Machine-learning estimates, not calculations

When the ScAl$_3$(111)/CrSBr(001) interface is calculated with estimated r2SCAN+rVV10 (remark: this method failed a lab check: work of separation), the work of separation W$_{sep}$ is 0.27 J/m².

We ran estimated r2SCAN+rVV10 on the VRh$_3$(100)/Hf$_3$Ge(110) interface and found that its work of separation W$_{sep}$ is 5.61 J/m².